Approximate values from a learned model for materials that may not exist (not first-principles results)

Within ML-HSE06 on a learned potential's paths, V(Cd) migration in ordered CdTe0.75Se0.25 [P-43m] (ion charge: 2, path: the easiest) is found to have a migration barrier of 0.92 eV.
Within ML-r2SCAN+U on a learned potential's paths, V(Ba) migration in Ba2As3O9 [P2_1] (ion charge: 2, path: the easiest) is found to have a migration barrier of 1.11 eV.
Within ML-HSE06 on a learned potential's paths, Zn(i) migration in Zn3Sn2O7 [Cmcm] (ion charge: 2, path: the easiest) is found to have a migration barrier of 0.81 eV.
Within ML-HSE06 on a learned potential's paths, V(Cd) migration in ordered CdTe0.25Se0.75 [P-43m] (ion charge: 2, path: the easiest) is found to have a migration barrier of 0.86 eV.
Ag(i) migration in BaAgScTe2S [Cmcm] (ion charge: 1, path: the easiest) was studied in ML-HSE06 on a learned potential's paths, where its migration barrier equals 0.34 eV.
V(Cd) migration in Cd4SPo3 [P-43m] (ion charge: 2, path: the easiest) was studied in ML-r2SCAN+rVV10 on a learned potential's paths, where its migration barrier equals 0.66 eV.
Li(i) migration in LiNbGe2O6 [C2/c] (ion charge: 1, path: the easiest) was studied in ML-r2SCAN+U on a learned potential's paths, where its migration barrier equals 0.54 eV.
Within ML-HSE06 on a learned potential's paths, Al(i) migration in PmAlN2 [P3m1] (ion charge: 3, path: the easiest) is found to have a migration barrier of 1.18 eV.
Within ML-r2SCAN on a learned potential's paths, V(Ir) migration in Li2IrO3 (lithium iridate) [P-1] (ion charge: 2, path: the easiest) is found to have a migration barrier of 1.97 eV.
Within ML-r2SCAN on a learned potential's paths, V(F) migration in Sr3Y(CN2)2F5 [Cm] (ion charge: -1, path: the easiest) is found to have a migration barrier of 0.60 eV.
Li(i) migration in Li3AsH4 [Pmn2_1] (ion charge: 1, path: the easiest) was studied in ML-r2SCAN on a learned potential's paths, where its migration barrier equals 0.31 eV.
Within ML-r2SCAN+U on a learned potential's paths, O(i) migration in CuFeAlO4 [P2_1] (ion charge: -2, path: the easiest) is found to have a migration barrier of 0.86 eV.
Within ML-HSE06 on a learned potential's paths, V(Ga) migration in GaTaO4 (gallium tantalate) [P2/c] (ion charge: 3, path: the easiest) is found to have a migration barrier of 2.26 eV.
V(Hf) migration in Hf3PtO8 [I-42m] (ion charge: 4, path: the easiest) was studied in ML-r2SCAN on a learned potential's paths, where its migration barrier equals 2.69 eV.
Within ML-r2SCAN+rVV10 on a learned potential's paths, Zn migration by the vacancy mechanism in HgZnCl4 [I222] (charge: 2, path: the easiest) is found to have a migration barrier of 0.89 eV.
V(Cr) migration in MnCr2F8 [P4_332] (ion charge: 2, path: the easiest) was studied in ML-r2SCAN on a learned potential's paths, where its migration barrier equals 2.44 eV.
Cd(i) migration in Sc18Al3CdGa2GeAs10 [I-42m] (ion charge: 2, path: the easiest) was studied in ML-r2SCAN+rVV10 on a learned potential's paths, where its migration barrier equals 0.42 eV.
Mg(i) migration in chalcopyrite magnesium germanium phosphide (ion charge: 2, path: the easiest) was studied in ML-r2SCAN on a learned potential's paths, where its migration barrier equals 0.44 eV.
V(Sr) migration in SrS (strontium sulfide) [Fm-3m] (ion charge: 2, path: the easiest) was studied in ML-r2SCAN+rVV10 on a learned potential's paths, where its migration barrier equals 1.91 eV.
Sr migration by the vacancy mechanism in SrRu2O6 [P-31m] (charge: 2, path: the easiest) was studied in ML-HSE06 on a learned potential's paths, where its migration barrier equals 2.18 eV.
Within ML-r2SCAN on a learned potential's paths, V(Eu) migration in EuFe2Al9 [P6/mmm] (path: the easiest) is found to have a migration barrier of 1.91 eV.
Within ML-r2SCAN on a learned potential's paths, interstitial vanadium diffusion in CeCdV2O8 [Fmm2] (ion charge: 2, path: the easiest) is found to have a migration barrier of 1.25 eV.
Within ML-r2SCAN on a learned potential's paths, Bi(i) migration in Bi2Nb2SiO10 [P-3m1] (ion charge: 2, path: the easiest) is found to have a migration barrier of 1.22 eV.
V(Bi) migration in La2AgBi4 [P-4m2] (ion charge: -3, path: the easiest) was studied in ML-r2SCAN+rVV10 on a learned potential's paths, where its migration barrier equals 0.59 eV.
Ca migration by the vacancy mechanism in Tl2CaSe2 [Ibam] (charge: 1, path: the easiest) was studied in ML-r2SCAN on a learned potential's paths, where its migration barrier equals 0.89 eV.
V(Fe) migration in Fe20Zn3B6 [Fm-3m] (path: the easiest) was studied in ML-r2SCAN on a learned potential's paths, where its migration barrier equals 1.14 eV.
S migration by the vacancy mechanism in HoTm6S8 [Fm-3m] (path: the easiest) was studied in ML-r2SCAN on a learned potential's paths, where its migration barrier equals 2.56 eV.
Within ML-r2SCAN+rVV10 on a learned potential's paths, Si migration by the vacancy mechanism in PbSi3Se4 [Pm-3m] (charge: 2, path: the easiest) is found to have a migration barrier of 1.24 eV.
Within ML-r2SCAN on a learned potential's paths, V(Co) migration in Co3Si [Pm-3m] (path: the easiest) is found to have a migration barrier of 1.00 eV.
Within ML-r2SCAN+rVV10 on a learned potential's paths, V(La) migration in La2SbSe [P4/mmm] (path: the easiest) is found to have a migration barrier of 2.28 eV.
V(Y) migration in Y2Mg [Pnma] (path: the easiest) was studied in ML-r2SCAN on a learned potential's paths, where its migration barrier equals 0.51 eV.
Ca migration by the interstitial mechanism in NaCa2Al3O8 [P6322] (charge: 2, path: the easiest) was studied in ML-r2SCAN on a learned potential's paths, where its migration barrier equals 0.87 eV.